Estimates, from a fitted model

For each compound: ML-estimated transverse sound speed [km/s]; ML-estimated Debye temperature θ_D [kelvin]; ML-estimated formation energy [eV/atom]; ML-estimated thermal conductivity [W/(m K)]
YSc2: 2.80 295 -0.13 12.5
Nb2AlB (space group P63/mmc): 4.37 554 -0.57 38.5
Ti2GaP0.1N0.9: 4.33 594 -1.2 23.4
Ca2.98Mg0.02Ga0.08Si3Fe1.92O12: 4.79 721 -3.0 7.3
Zr0.84Ti0.16: 2.41 274 -0.06 16.3
LuNi0.95Co0.05Sb: 2.58 316 -0.9 3.58
Si0.25Ge0.75C1.017B0.015: 5.6 773 0.05 101
Mo2Ir: 2.89 390 -0.13 20.0